Approximate values from a learned model (not calculations):

a-Ta2O5-Y2O3-SiO2-HfO2 (29.6 mol% SiO2, 22.2 mol% HfO2 and 17.8 mol% Y2O3, balance Ta2O5) by ML-r2SCAN with HSE06's shift (remark: a learned potential made the glass; this method failed a lab check) -> estimated E_g (Tauc) 5.04 eV